Values estimated by a neural network for real and hypothetical materials (not calculations):

ML-r²SCAN+U run on WNiO3 (space group R-3, No. 148) finished: single-crystal elastic constant C13 = 138 GPa
ML-r²SCAN run on Rh2BaSb2 (space group C2/c, No. 15) finished: single-crystal elastic constant C13 = 67 GPa